Rough figures, taken from calculations and perturbed at random

| compound | space group | system | theory | binding energy of the complex (neutral defects, positive if bound) [eV] |
|---|---|---|---|---|
| 4H-carborundum | P6$_3$mc, no. 186 | Ti–H complex ($\mathrm{Ti_{Si}}$–$\mathrm{H_{i}}$) | approximate hybrid DFT (HSE06) | 0.78 |